> what's the room-temperature ML-estimated fundamental band gap of cubic Eu₃In₅O₁₂ (Ia3̄d)?
2.9 eV
> what's the room-temperature ML-estimated melting point of Ca₄In₂Te₂S₅?
1847 K